Estimates from a network trained on simulations for known or invented materials

ML-HSE06 + SOC predicts that the InP0.8125As0.1875/In0.5625Al0.1875Ga0.25As0.8125P0.1875 interface, (110) orientation, at the in-plane lattice constant of InP (remark: this method failed a lab check) has a conduction band offset (second layer relative to the first layer) of 0.0 eV.

ML-r2SCAN predicts that BaCaAg (I4mm) has a modulus of rigidity (G) of 11 GPa.

ML-r²SCAN+rVV10 gives amorphous Ta51Hf29Sc20 oxynitride with 50% N (remark: a learned potential made the glass) an elastic modulus (E) of 150 GPa.

ML-r2SCAN gives AuCaIn (No. 189) a plasma frequency ω_p of 4.5 eV.

ML-RPBE gives a (103) slab of Cu3Se4Si (No. 121) an E_ads of OH (RPBE) of -0.1 eV.

ML-r²SCAN with HSE06 band edges gives Si(001) covered by Rh2Ge, with segregated B (remark: this method failed a lab check) a Φ_Bn of 0.7 eV.

ML-r²SCAN with hybrid band edges gives amorphous Y0.8Zr0.2O1.6 on GaN (remark: a learned potential made the glass; this method failed a lab check) a conduction band offset (insulator relative to the semiconductor) of 1.5 eV.

ML-HSE06 predicts that orthorhombic Bi2MoO6 has an estimated bandgap energy of 3.1 eV.

an ML model of a learned potential predicts that amorphous As oxynitride with 37% N has a mass density of 4.0 g/cc.

ML-r²SCAN+rVV10 gives the Cu(001)/IrSi(011) interface (remark: this method failed a lab check) an interfacial work of separation of 3.1 J/m².

ML-r²SCAN+rVV10 gives NaO(10-10) (P-62m)/BN(0001) (P63/mmc) (remark: this method failed a lab check) an interfacial work of separation of 0.5 J/m².

an ML model of a dielectric-dependent hybrid + SOC predicts that K0.5Na0.5TaO3/AgNbO3 on KTa0.25Nb0.75O3(001) (remark: this method failed a lab check) has a conduction band offset (second layer relative to the first layer) of -0.7 eV.

ML-r2SCAN gives FeInMg3N4 (No. 6) a conduction-band effective mass of 1.7 m₀.

ML-r2SCAN gives Hf2NbZn (No. 44) a bulk modulus K of 126 GPa.

ML-r²SCAN+rVV10 predicts that the (10-11) surface of CsDyS2 (P63/mmc) has an E_surf of 0.7 J/m².

ML-r²SCAN+rVV10 predicts that BaF2(110) (Fm-3m)/Cu2HgGeS4(110) (I-42m) (remark: this method failed a lab check) has an interfacial work of separation of 0.4 J/m².

ML-r²SCAN+rVV10 predicts that 1L SnO contacted by HfTe2 has a work of adhesion W_adh for rigid separation of 0.2 J/m².

ML-HSE06 predicts that Al2WO6 (P42/mnm) has a ΔH_f of -2.7 eV per atom.

ML-r²SCAN+U+rVV10 predicts that CuF6Ge2 (No. 15) has a hole effective mass m_h* of 7 m₀.

ML-HSE06 gives C_N in AsGa4Mg8N16P3 (No. 129) (remark: further charges may be stable) a (0/1-) charge transition level above the VBM of 1.1 eV.

ML-r²SCAN+rVV10 gives La8Sb5Se (I-4) an estimated bandgap energy of 0.0 eV.

ML-r²SCAN+rVV10 with HSE06 band edges predicts that the Co(0001)/rutile-structured SiO2(110) interface has a Φ_Bn of 3.7 eV.

ML-r²SCAN+rVV10 with HSE06 band edges gives CaH2(011) (Pnma) on top of SrSe(100) (Fm-3m) a valence band offset (film relative to the substrate) of -0.6 eV.

ML-r2SCAN predicts that a-Zn0.67B0.33O0.04N0.75 (remark: a learned potential made the glass) has a static k value of 11.

ML-r2SCAN gives ZnO(0001) covered by TiCu an interfacial energy of -3.4 J/m².

ML-r2SCAN predicts that a (111) slab of B6Ti (No. 221) has a work function φ of 4.7 eV.

ML-r2SCAN gives a (21-30) slab of In5Rh2 (No. 194) an E_surf of 0.9 J/m².

ML-r2SCAN gives an Ag3Al/HfO2 stack (remark: a learned potential made the glass) a work of adhesion W_ad for rigid separation of 1.2 J/m².

ML-r²SCAN+rVV10 with HSE06 band edges predicts that 1L α-In2Se3 (octahedral In down) contacted by IrO2(110) (remark: this method failed a lab check) has a Φ_Bn of 0.1 eV.

ML-r2SCAN gives S as a dilute alloying solute in Sn (No. 141) a solution energy referenced to the solute's elemental chemical potential of 0.0 eV.

ML-r²SCAN with HSE06 band edges gives ZnO(10-10) covered by ZrVSi (remark: this method failed a lab check) a Φ_Bn of -0.2 eV.

ML-r2SCAN predicts that FOY (No. 166) has a ΔH_f of -3.9 eV per atom.